# Estimates from a network trained on simulations for possibly hypothetical materials (not simulated directly)

an ML model of a dielectric-dependent hybrid with spin–orbit coupling predicts that the interface of YInO3 with BaTiO3 on SrZr0.5Sn0.5O3(001) (remark: this method failed a lab check) has a conduction band offset of the second layer with respect to the first layer of -1.39 eV.